Surrogate-model predictions

* α-Al$_{2}$O$_{3}$ (R$\bar{3}$c), La$_{Al}$-Sn$_{Al}$ pair: estimated HSE06 E$_{bind}$ (positive if bound) for La$_{Al}^{0}$ + Sn$_{Al}^{-}$ -> (La$_{Al}$-Sn$_{Al}$)$^{-}$ 0.36 eV
* α-GaN, P$_{N}$-Ti$_{Ga}$ pair: ML-HSE06 E$_{bind}$ (positive if bound) for E$_{F}$ at the VBM -0.08 eV
* monoclinic HfO2 (P21/c), P on Hf's site next to S on O's site: surrogate HSE06 E$_{bind}$ (positive if bound) for neutral defects 1.46 eV
* c-Si, Bi$_{Si}$-Cr$_{i}$ pair: ML-HSE06 E$_{bind}$ (positive if bound) for Bi$_{Si}^{0}$ + Cr$_{i}^{+}$ -> (Bi$_{Si}$-Cr$_{i}$)$^{+}$ 0.26 eV
* rhombohedral LaAlO3 (R-3c), Li on La's site next to a vacancy of La: ML-HSE06 E$_{bind}$ (positive if bound) for neutral defects 1.39 eV
* monoclinic ZrO$_{2}$, Li$_{Zr}$-W$_{Zr}$ pair: surrogate HSE06 E$_{bind}$ (positive if bound) for neutral defects 4.59 eV
* beta-Ga$_{2}$O$_{3}$, Cu$_{i}$-Mn$_{i}$ pair: ML-estimated HSE06 E$_{bind}$ (positive if bound) for neutral defects 0.46 eV
* bixbyite In2O3 (Ia-3), S on O's site next to Sn on In's site: ML-estimated HSE06 E$_{bind}$ (positive if bound) for E$_{F}$ at midgap -0.5 eV
* rutile TiO$_{2}$ (P4$_{2}$/mnm), Zn$_{Ti}$-Mn$_{i}$ pair: ML-predicted HSE06 E$_{bind}$ (positive if bound) for Zn$_{Ti}^{2-}$ + Mn$_{i}^{2+}$ -> (Zn$_{Ti}$-Mn$_{i}$)$^{0}$ 0.68 eV
* wurtzite AlN (P63mc), Na on Al's site next to O on N's site: surrogate HSE06 E$_{bind}$ (positive if bound) for Na$_{Al}^{-}$ + O$_{N}^{+}$ -> (Na$_{Al}$-O$_{N}$)$^{0}$ 1.73 eV
* α-quartz GeO$_{2}$, B$_{Ge}$-Sb$_{Ge}$ pair: ML-predicted HSE06 E$_{bind}$ (positive if bound) for B$_{Ge}^{0}$ + Sb$_{Ge}^{+}$ -> (B$_{Ge}$-Sb$_{Ge}$)$^{+}$ 0.29 eV
* 2H-WSe$_{2}$, Ge$_{W}$-Sc$_{W}$ pair: estimated HSE06 E$_{bind}$ (positive if bound) for Ge$_{W}^{0}$ + Sc$_{W}^{0}$ -> (Ge$_{W}$-Sc$_{W}$)$^{0}$ 0.39 eV